LiZn3SbO6 (space group R-3c); ML-DFT (r2SCAN); volume per atom: 11 Å³/atom
Mo2YN (space group R-3m, #166); ML-DFT (r2SCAN); volume per atom: 16 Å³/atom
Mg4Ni2Ge2Rh2Au (space group F-43m, #216); ML-DFT (r2SCAN); volume per atom: 15 Å³/atom
BaPdGe2Sn (space group I4mm); ML-DFT (r2SCAN); volume per atom: 23 Å³/atom
AlRh2Sc8 (space group Imm2, #44); ML-DFT (r2SCAN); volume per atom: 21 Å³/atom
Er2TeSe2 (space group Immm, #71); ML-r2SCAN+rVV10; volume per atom: 31 Å³/atom
Ga6Mg5O14 (space group P2/m, #10); ML-DFT (r2SCAN); volume per atom: 10 Å³/atom
BaNiPd6 (space group Fm-3m); ML-DFT (r2SCAN); volume per atom: 18 Å³/atom
LaInZrTe5 (space group P21/c); ML-r2SCAN+rVV10; volume per atom: 33 Å³/atom
Pd6La2Ge (space group Immm, #71); ML-DFT (r2SCAN); volume per atom: 19 Å³/atom
RhW (space group Pm-3m, #221); ML-DFT (r2SCAN); volume per atom: 15 Å³/atom
ordered Si0.25Sn0.25Ge0.5O2 (space group P3, #143); ML-hybrid DFT (HSE06); volume per atom: 13 Å³/atom
benavidesite (MnPb4Sb6S14); ML-r2SCAN+rVV10; volume per atom: 25 Å³/atom
Zr12As5 (space group R32, #155); ML-r2SCAN+rVV10; volume per atom: 20 Å³/atom
C12H14Fe2S6 (space group P-1, #2); ML-r2SCAN+rVV10; volume per atom: 12 Å³/atom
In2Ni4Zr3 (space group C2/m, #12); ML-DFT (r2SCAN); volume per atom: 17 Å³/atom
LaEr3Be8Rh12 (space group R-3); ML-DFT (r2SCAN); volume per atom: 14 Å³/atom
Mg3Co7Cu2 (space group R-3m); ML-DFT (r2SCAN); volume per atom: 13 Å³/atom
Cu3V12Ge (space group Pmmm, #47); ML-DFT (r2SCAN); volume per atom: 13 Å³/atom
Ba2Ag2AuMgF14 (space group C2/c); ML-DFT (r2SCAN); volume per atom: 15 Å³/atom
Sn6P3O (space group Cmc21, #36); ML-r2SCAN+rVV10; volume per atom: 26 Å³/atom
MoNiMnNa3 (space group P1, #1); ML-DFT (r2SCAN); volume per atom: 24 Å³/atom
ZrRb3N2 (space group C2/m, #12); ML-DFT (PBEsol); volume per atom: 32 Å³/atom
Mg2PtBa2 (space group C2/m, #12); ML-DFT (r2SCAN); volume per atom: 34 Å³/atom